{"compound": "SrSm3Mg3SiGe4", "space_group": "P-1", "system": "(011) surface", "method": "an ML model of the study of adsorption in HSE06+D4 (starting from r2SCAN's structures)", "adsorption energy of CO by HSE06+D4 [eV]": -1.25}
{"compound": "tantalum(IV) oxide (TaO2)", "space_group": "P4_2/mnm, tetragonal", "system": "(110) surface plane", "method": "ML-DFT (r2SCAN)", "adsorption energy of S by r2SCAN [eV]": -1.81}
{"compound": "zirconium(IV) oxide (ZrO2)", "space_group": "P4_2/mnm, tetragonal", "system": "(110) surface plane", "method": "an ML model of the study of adsorption in HSE06+D4 (starting from r2SCAN's structures)", "adsorption energy of H by HSE06+D4 [eV]": 0.73}
{"compound": "HfCrRuAl", "space_group": "F-43m, cubic", "system": "(100) surface plane", "method": "ML-BEEF-vdW, on RPBE's structures", "adsorption energy of O by BEEF-vdW [eV]": -2.12}